Properties predicted by machine learning for known or invented materials

an ML model of a learned potential run on a-Ga10Ge30Te9Se51 (at.%) finished: density = 4.62 g/cm³
ML-r2SCAN run on Ta4ZrFe15 in P4/mmm, (115) surface finished: work function = 4.61 eV
ML-r2SCAN run on Sc2RuAl in P4/mmm, (103) surface finished: surface energy = 1.80 J/m²
ML-r²SCAN+U run on La9Y3P4O28 in P4_2/m finished: hole mass = 6.4 m_e
an ML model of a learned potential run on a-(SiO2)0.592(La2O3)0.225(Al2O3)0.183 finished: density = 3.88 g/cm³
ML-r2SCAN run on Pd4Cu4Ag in P-1, (01-1) surface finished: work function = 4.82 eV
ML-r2SCAN run on V3Pd contact on 6H-SiC(000-1) finished: interface energy = 1.43 J/m²
ML-r2SCAN run on Li-Pd compound LiPd3 in R32 finished: resistivity at 300 K = 19.6 μΩ cm
ML-r2SCAN run on La2Co2Si2C in C2/m finished: plasma frequency = 2.57 eV
ML-r2SCAN run on Sc-Zn-Bi compound Sc6ZnBi in Pm-3 finished: bulk modulus = 63 GPa
ML-r²SCAN+rVV10, averaged at 300 K run on Cs3Y(PO4)2 in P-3m1 finished: mean hole mass = 6.3 mₑ
an ML model of a dielectric-dependent hybrid + spin-orbit coupling run on interface of SrSnO3 with Pb0.5Ba0.5SnO3 on LSAT(001) (remark: this method failed a lab check) finished: hole barrier from the first layer into the second = -0.93 eV
ML-r²SCAN+rVV10 run on ScBiSe in P4/nmm, neutral Bi vacancy, Bi-rich finished: formation energy = -0.09 eV
ML-r2SCAN run on ZnHg2S4 in Fd-3m, Hg and Zn on each other's sites, charge: 0 finished: energy to exchange two nearby atoms = -0.02 eV
ML-r2SCAN run on Pd-Ag compound Pd5Ag4 in I4/m finished: formation energy = -0.05 eV per atom
an ML model of the study of a defect (r²SCAN+rVV10, against HSE06's band edges) run on Pb2SbI in R-3m, zinc at an interstitial site (Zn_i) (remark: further charges may be stable) finished: defect's formation energy in mid-gap, under the growth that favours it = 1.70 eV
ML-r²SCAN+rVV10 run on interface between Rh(001) and zinc blende-type SiC(110) (remark: this method failed a lab check) finished: work of separation = 4.30 J/m²
ML-r2SCAN run on Rh2Sb on AlN(000-1) finished: interface energy = 2.24 J/m²
ML-r2SCAN run on Mo2Ni3Si Laves phase(10-12) slab finished: surface energy = 2.85 J/m²
ML-r²SCAN+rVV10 run on P4/mmm TiAl(101) on P-4m2 InGaAs2(100) [zincblende (110)] (remark: this method failed a lab check) finished: work of separation = 1.87 J/m²
ML-r2SCAN run on Nb3Ir–a-Al2O3 interface (remark: a learned potential made the glass) finished: unrelaxed work of separation = 2.70 J/m²
ML-r2SCAN run on Mn-Al-Co-Mo compound MnAl8Co12Mo3 in Imm2 finished: formation energy = -0.34 eV per atom
ML-r2SCAN run on BaAu2GeS4 in I222 finished: predicted band gap = 1.17 eV
ML-r²SCAN+rVV10 with HSE06 band edges run on Fm-3m LaTe(100) on I41/amd BaCu2O2(100) (remark: this method failed a lab check) finished: electron barrier = 0.17 eV